SiGe (Ge content 31.25%)/SiGe (Ge content 43.75%) (substrate: B(001)) by ML-HSE06 + SOC (remark: this method failed a lab check) => hole barrier from the first layer into the second -0.1 eV
cubic TiIr₃ (110)/perovskite LaRhO₃ (001) by ML-r²SCAN+rVV10 with HSE06 band edges (remark: this method failed a lab check) => electron barrier 1.0 eV
Ni₆GaIn₂Mg₃ (Ama2, #40), (0 1 0)-oriented surface by ML-r²SCAN+rVV10 => work function 4.2 eV
amorphous Al45Y28Hf20Ni7 oxide by ML-r²SCAN+rVV10 (remark: a learned potential made the glass) => density 5.5 g/cm³